Formula & Symmetry & System & Method & Remark & Result \\
\hline
non-crystalline Sr–Ge–Ti–O–N (28.1 at.% Sr, 10.2 at.% Ge, 6.2 at.% Ti, 44.4 at.% O and 11.1 at.% N) & - & - & an ML model of a learned potential & - & density 4.26 g/cm³ \\
MgS$_{0.125}$Se$_{0.0625}$Te$_{0.8125}$/MgTe heterostructure, coherently strained to (110)-oriented CdTe & - & - & ML-HSE06+SOC & this method failed a lab check & hole barrier from the first layer into the second -0.02 eV \\
F5 O1 Sr2 & C2/m, no. 12 & - & ML-r²SCAN & - & shear modulus 22.5 GPa \\
scandium chromite (ScCrO$_{3}$) & P-31m, no. 162 & (10-10) surface, from the bulk band edges & ML-HSE & - & ionization potential 5.97 eV \\
Cmcm NiB(010)/P4/mmm MnAl(201) & - & - & ML-r2SCAN+rVV10 & this method failed a lab check & work of separation 3.08 J/m² \\
CdTe/Hg0.3125Zn0.375Cd0.3125Te on CdTe(110) & - & - & ML-HSE06+SOC & this method failed a lab check & hole barrier from the first layer into the second -0.24 eV \\
Au3 Ge4 Pd1 Y2 & P-4m2, no. 115 & - & ML-r²SCAN & without LO-TO splitting & top optical phonon 234 cm⁻¹ \\
zinc (Zn) & P6$_{3}$/mmc, no. 194 & dilute Se impurity & ML-r²SCAN & - & heat of solution from its element 0.68 eV \\
BaAs2O6 & P-31m & - & ML-r²SCAN & - & mean lattice thermal conductivity with one isotope of each element at 300 K by the Boltzmann equation in r2SCAN 10.8 W/(m K) \\
Ba1 O8 W2 (100) surface & P2$_{1}$3, no. 198 & - & an ML model of the study of adsorption in HSE06 (starting from r2SCAN's structures) & - & adsorption energy of F by HSE06 1.48 eV \\
bilayer LaHI2 & - & - & ML-r2SCAN+rVV10 & this method failed a lab check & work of separation 0.206 J/m² \\
As2 Ca4 O1 & I4/mmm, no. 139 & substitutional N impurity at the O site (N$_{O}$), optimal growth conditions for forming the defect & ML-r2SCAN+rVV10 with HSE06 band edges & further charges may be stable & formation energy with Fermi level in mid gap -0.14 eV \\
Ba2 Cs2 O6 Pu1 (20-1) surface & C2/m, no. 12 & from the bulk band edges & ML-HSE & - & ionization potential 3.45 eV \\
Pt1 Te6 V2 & C2/m, no. 12 & - & ML-r²SCAN & - & predicted band gap 0.00 eV \\
Bi2Sn2O7 & Fd-3m & neutral O vacancy, O-rich & ML-r²SCAN & - & defect formation energy 3.52 eV \\
Au(001) on LaGaO3(100) (orthorhombic perovskite structure) & - & - & ML-r2SCAN+rVV10 with HSE06 band edges & - & electron barrier 2.49 eV \\
BaHf0.75Ti0.25O3/Ca0.5Pb0.5SnO3 on CaZrO3(001) & - & - & an ML model of a dielectric-dependent hybrid+SOC & this method failed a lab check & hole barrier from the first layer into the second -0.92 eV \\
Mg1 Rh1 Sn2 & P2$_{1}$/c, no. 14 & - & ML-r²SCAN & - & plasma frequency 2.93 eV \\
Br7 Ge2 Tl3 & I4/mmm, no. 139 & - & ML-r2SCAN+rVV10 & - & mean electron mass 0.220 electron masses \\
P-6c2 BaTiSi3O9(11-20) on Fm-3m CaF2(110) & - & - & ML-r2SCAN+rVV10 & this method failed a lab check & work of separation 0.92 J/m² \\
As1 Ir1 P1 & P2$_{1}$, no. 4 & - & ML-HSE & - & predicted band gap 1.42 eV \\
Cr2 O4 Zr1 (001) surface & P4$_{1}$22, no. 91 & - & ML-r2SCAN+U & - & ionization potential 4.18 eV \\
O12 Sc2 Sn3 Te1 (001) surface & Cmm2, no. 35 & - & ML-r²SCAN & - & ionization potential 6.59 eV \\
SrNb2O6 & C2/m & at 300 K & ML-r²SCAN & - & isotopically pure lattice thermal conductivity 6.2 W/(m K) \\